ordered CdTe0.5Se0.5 (space group P-4m2, No. 115), Cr-for-Cd substitution (Cr_Cd) by ML-DFT-HSE06 (remark: further charges may be stable) -> (1+/0) defect level above the top of the valence band 0.17 eV
trigonal Cs2PtC2(10-10) deposited on rhombohedral Ga2O3(10-11) by ML-r2SCAN+rVV10 (remark: this method failed a lab check) -> work per unit area to separate the interface into two free surfaces 0.55 J/m^2